Surrogate-model predictions for real and hypothetical materials:

Crystal, Space group, System, Method, Remark, Result
amorphous B45Si35Al20 oxide, -, -, ML-r2SCAN+rVV10, a learned potential made the glass, ρ 2.13 g cm⁻³
monoclinic ScTaO₄, "P2/c, No. 13", Ta monovacancy, ML-r2SCAN with HSE06 band edges, further charges may be stable, (−/0) acceptor level above the valence band 2.11 eV
rhombohedral LiAsO₃, "R3c, No. 161", "vacancy-mediated O self-diffusion, ion charge: -2, path: the easiest", ML-r2SCAN on a learned potential's paths, -, migration energy ΔEm 1.17 eV
monoclinic YPd₄Cu₆P₂(010) surface, "Cm, No. 8", -, ML-r²SCAN, -, electron work function 4.46 eV
orthorhombic Hf₂In₄Se₆S₃, "Pmc2₁, No. 26", -, ML-r2SCAN+D4, -, modulus of rigidity (G) 15.2 GPa
orthorhombic CaCoGa₃(101) surface, "Pnma, No. 62", -, ML-r²SCAN, -, electron work function 3.39 eV
orthorhombic KLuBeSe₃, "Cmcm, No. 63", -, ML-r2SCAN+rVV10, -, electron band mass 0.57 m_e
tetragonal BaLa₂ZnO₅, "I4/mcm, No. 140", "neutral Ba monovacancy, Ba-rich growth conditions", ML-r²SCAN, -, defect formation energy 8.29 eV